Surrogate-model predictions

A Ge substitutional on Ga complexed with an interstitial C atom in wurtzite gallium nitride was studied in ML-HSE06 hybrid DFT, where its pair binding energy ((Ge_{Ga}-C_{i}) (q = 0) from Ge_{Ga} (q = +1) + C_{i} (q = -1), positive if bound) equals 0.79 eV.
An Al substitutional on Si complexed with a Be substitutional on Si in β-silicon carbide was studied in estimated HSE06 hybrid DFT, where its pair binding energy (Fermi level at the conduction band minimum, positive if bound) equals -1.03 eV.